Machine-learning estimates, not calculations

## wurtzite AlN, first-neighbour pair formed by Ga at a site normally held by Al and Cd substituting for Al
estimated HSE06 results
binding energy (positive if they attract) (Fermi level at mid-gap): -0.02 eV

## 3C-SiC (space group F-43m), Zn_C substitutional defect adjacent to Al on the Si sublattice
ML-HSE06 results
reaction energy gain for Al_Si(-1) + Zn_C(0) → Al_Si–Zn_C(-1): 0.52 eV

## α-quartz SiO2, F_i-Li_i complex
ML-predicted HSE06 results
fixed-charge binding energy for F_i(-1) + Li_i(-1) → F_i–Li_i(-2): -0.19 eV

## monoclinic HfO2, V_O-Li_i complex
ML-estimated HSE06 results
binding energy, neutral complex from neutral partners: 1.35 eV

## wurtzite ZnO (space group P63mc), Ga on Zn's site next to interstitial N
ML-predicted HSE06 results
energy lowering upon pairing, Ga_Zn(+1) + N_i(+1) → Ga_Zn–N_i(+2): -0.6 eV

## HfZrO4 (space group Pc), single O interstitial with substitutional S on the O site as its nearest neighbour, an ordered alloy
ML-estimated HSE06 results
binding energy for all-neutral constituents: 1.75 eV

## alpha-Al2O3 (space group R-3c), Sn on the Al sublattice directly beside Ni at a site normally held by Al
ML-HSE06 results
energy lowering upon pairing, Ni_Al(-1) + Sn_Al(+1) → Ni_Al–Sn_Al(0): 0.6 eV